ML estimates for possibly hypothetical materials

| Crystal | Space group | System | Method | Result |
|---|---|---|---|---|
| Y3Pt5Se | P4/nmm | (0 0 1)-oriented surface | ML-DFT-r2SCAN | electron work function 4.89 eV |
| Re in Cu at 700 K | - | - | ML-DFT-r2SCAN | GB segregation free energy -0.26 eV |